# Values estimated by a neural network for known or invented materials (not first-principles results)

- Ti2CCl2 contact to monolayer h-BN: ML-r2SCAN+rVV10 unrelaxed work of separation 0.26 J/m²
- Ru(10-10) contact to monolayer PtSe2: ML-r2SCAN+rVV10 unrelaxed work of separation 2.58 J/m²
- V(110) contact to monolayer PtSe2: ML-r2SCAN+rVV10 unrelaxed work of separation 3.60 J/m²
- PdBi2 contact to monolayer WSSe (Se side down): ML-r2SCAN+rVV10 unrelaxed work of separation 0.33 J/m²
- Rh(100) contact to monolayer GaS: ML-r2SCAN+rVV10 unrelaxed work of separation 1.46 J/m²
- As(0001) contact to monolayer Bi2Te3: ML-r2SCAN+rVV10 unrelaxed work of separation 0.28 J/m²
- TiS2 contact to monolayer MoTe2: ML-r2SCAN+rVV10 unrelaxed work of separation 0.32 J/m²
- monolayer Sb2Te3 on Co(0001): ML-r2SCAN+rVV10 unrelaxed work of separation 1.46 J/m²
- ZrN(100) contact to monolayer SnO: ML-r2SCAN+rVV10 unrelaxed work of separation 0.93 J/m²
- Pb(110) contact to monolayer Bi2Se3: ML-r2SCAN+rVV10 unrelaxed work of separation 0.47 J/m²
- Pb(100) contact to monolayer MoSSe (Se side down): ML-r2SCAN+rVV10 unrelaxed work of separation 0.38 J/m²
- RuO2(110) contact to monolayer SnO: ML-r2SCAN+rVV10 unrelaxed work of separation 1.58 J/m²
- CoSi2(111) contact to monolayer phosphorene: ML-r2SCAN+rVV10 unrelaxed work of separation 1.28 J/m²
- WSi2(110) contact to monolayer PtS2: ML-r2SCAN+rVV10 unrelaxed work of separation 1.43 J/m²
- monolayer MoSSe (Se side down) on ZrSiSe: ML-r2SCAN+rVV10 unrelaxed work of separation 0.30 J/m²
- NiAl(110) contact to monolayer Bi2Te3: ML-r2SCAN+rVV10 unrelaxed work of separation 1.00 J/m²
- monolayer BiOBr on IrO2(110): ML-r2SCAN+rVV10 unrelaxed work of separation 0.74 J/m²
- Ag(111) contact to monolayer ZrS3: ML-r2SCAN+rVV10 unrelaxed work of separation 0.69 J/m²
- Cu3Au(111) contact to monolayer ZrSe2: ML-r2SCAN+rVV10 unrelaxed work of separation 0.89 J/m²
- Ag(111) contact to monolayer h-BN: ML-r2SCAN+rVV10 unrelaxed work of separation 0.41 J/m²
- VTe2 contact to monolayer BiOCl: ML-r2SCAN+rVV10 unrelaxed work of separation 0.22 J/m²
- Ni(111) contact to monolayer MoSe2: ML-r2SCAN+rVV10 unrelaxed work of separation 1.24 J/m²
- CuZn(110) contact to monolayer MoTe2: ML-r2SCAN+rVV10 unrelaxed work of separation 0.70 J/m²
- Au(100) contact to monolayer BiOCl: ML-r2SCAN+rVV10 unrelaxed work of separation 0.40 J/m²